Surrogate-model predictions

{"formula": "C2/m AlNbO4(001) on Pnma CuSbS2(001)", "xc": "estimated r2SCAN+rVV10", "separation work [J/m2]": 0.37}
{"formula": "Tb (0001) deposited on TaC (100)", "xc": "estimated r2SCAN+rVV10", "separation work [J/m2]": 2.84}
{"formula": "OsP2 (101) deposited on LaCuOSe (102)", "xc": "estimated r2SCAN+rVV10", "separation work [J/m2]": 1.21}
{"formula": "TmAu (100) deposited on TaMoN (001)", "xc": "estimated r2SCAN+rVV10", "separation work [J/m2]": 2.45}
{"formula": "Nb (110) deposited on VSi2 (11−21)", "xc": "estimated r2SCAN+rVV10", "remark": "this method has passed no lab check, and failed one on pairs that react", "ideal work of separation (W_sep) [J/m2]": 4.11}
{"formula": "I4/mmm HfH2(101) on Pa-3 CuS2(110)", "xc": "estimated r2SCAN+rVV10", "separation work [J/m2]": 2.8}
{"formula": "ZrC (100) deposited on Ta3N5 (110)", "xc": "estimated r2SCAN+rVV10", "remark": "this method failed a lab check: work of separation", "separation work [J/m2]": 1.63}
{"formula": "Mo3B2 (100) deposited on HfGe2 (010)", "xc": "estimated r2SCAN+rVV10", "separation work [J/m2]": 3.79}
{"formula": "Ru (10-11) deposited on Ti2AlN (0001)", "xc": "estimated r2SCAN+rVV10", "separation work [J/m2]": 6.37}
{"formula": "TaSi2 (0001) deposited on hexagonal MoTe2 (0001)", "xc": "estimated r2SCAN+rVV10", "remark": "this method failed a lab check: work of separation", "separation work [J/m2]": 0.82}
{"formula": "LaCu2 (0001) deposited on Cu3PSe4 (010)", "xc": "estimated r2SCAN+rVV10", "remark": "this method failed a lab check: work of separation", "separation work [J/m2]": 2.47}
{"formula": "Sc (0001) deposited on Y-terminated YB2 (0001)", "xc": "estimated r2SCAN+rVV10", "remark": "this method has passed no lab check, and failed one on pairs that react", "ideal work of separation (W_sep) [J/m2]": 2.28}